# Surrogate-model predictions for possibly hypothetical materials

ML-DFT (r2SCAN) predicts that ordered LaSn0.5Si0.5 [P2_1/m, monoclinic] has a K_0 of 62 GPa.
an ML model of the study of adsorption in HSE06+D4 (starting from r2SCAN+rVV10's structures) predicts that the (3 0 1) surface plane of AgPS3 [P4_2/mnm, tetragonal] has a HSE06-D4 E_ad of H of 0.95 eV.
ML-DFT (r2SCAN) predicts that the (1 1 0) surface plane of Au4MgY [F-43m, cubic] has a work function Φ of 4.25 eV.
ML-r2SCAN+rVV10 with HSE06 band edges predicts that Fm-3m GeTe(111) on Fm-3m RbI(100) has a band offset VBM(film) − VBM(substrate) of 2.10 eV.
an ML model of a learned potential gives amorphous S0.59As0.22Si0.19 a volumetric mass density of 2.23 g/cm3.
ML-DFT (r2SCAN) gives the (10-11) surface of LaBeSiBN4 [P31c] a surface formation energy of 1.34 J/m^2.
ML-DFT (r2SCAN) gives Mn6Al6AgB6Pd2 [P3m1, trigonal] a formation energy from the elements of -0.38 eV atom⁻¹.
ML-DFT-PBEsol gives LaIrZn3 [Cmcm] a room-temperature resistivity of 45.7 μΩ·cm.